Surrogate-model predictions for possibly hypothetical materials:

ML-r2SCAN+rVV10 run on amorphous Mo₉₃H₇ (2.375 g/cm3) (remark: a learned potential made the glass) finished: bond length (mean) = 2.47 Å
ML-r²SCAN run on Sr₃Y₃Zr₃Mn₁₂Si₁₇ (space group P4/mmm) finished: min. plasma freq. = 0.9 eV